Predictions of a model fitted to DFT (not calculations):

With ML-r2SCAN + spin-orbit coupling, we obtain for orthorhombic LaAuGeTe₃ (Cmcm, #63) a spin splitting ΔEVB of 0.00 meV.

With ML-r2SCAN meta-GGA, we obtain for tetragonal Co₄YP₂ (P4₂/mnm, #136) a spin polarization ratio at the Fermi level of -34 %.

Calculations on La28Zr2ScNi7Te23 (Cmmm) with ML-r2SCAN meta-GGA yield a σ_abs/V for a small spherical nanoparticle in water at λ = 400–700 nm of 14.6 μm²/μm³.

Calculations on ZrNb4Ir5 (P4/mmm) with ML-r2SCAN meta-GGA yield an average interband ε₂ between 800 and 2500 nm of 19.8.

Calculations on hexagonal AuCu₂La₄F (P6₃mc, #186) with ML-r2SCAN meta-GGA yield a Fermi-level spin polarization magnitude of 7.4 %.

Calculations on orthorhombic Fe₃B₉Mo₁₀W₂ (Imm2, #44) with ML-r2SCAN meta-GGA yield a P-wave velocity VP of 7.42 km s⁻¹.

Calculations on neutral v_O in tetragonal Ru₃Cu₄CoTi₂O₁₄ (P4/mmm, #123) with ML-r2SCAN meta-GGA yield a change in total cell magnetization due to one vacancy of -0.007 μ_B.

Calculations on GdCr3(AsO3)4 (R32) with ML-r2SCAN+U yield a predicted minimum direct band gap of 2.58 eV.

Calculations on orthorhombic Al₃AuLa₂ (Pmm2, #25) with ML-r2SCAN meta-GGA yield a product of electrical resistivity ρ and carrier mean free path λ of 20.5 ×10⁻¹⁶ Ω m².

With ML-r2SCAN+U shifted to the HSE06 gap, we obtain for triclinic Ni₃Cs₄O₆ (P1, #1) a static index of refraction (electronic only) of 1.95.

With ML-r2SCAN meta-GGA, we obtain for trigonal ZnSrO₂ (P3₁21, #152) (temp. 300 K) a polycrystalline lattice thermal conductivity (100 nm grain size) of 1.61 W m-1 K-1.

With ML-HSE06 + spin-orbit coupling, we obtain for the junction between GaAs₁₋ₓPₓ (x = 0.375) and AlₓGa₁₋ₓAs (x = 0.6875), strained to InP (110) a predicted band gap of the first layer of 0.62 eV.